Surrogate-model predictions

The F<sub>i</sub>–Y<sub>Hf</sub> pair in orthorhombic hafnium oxide (HfO<sub>2</sub>) in #29 was studied in estimated hybrid DFT (HSE06) (remark: shallow levels aren't counted), where its transition level ε(−/2−) measured from the VBM equals 1.4 eV.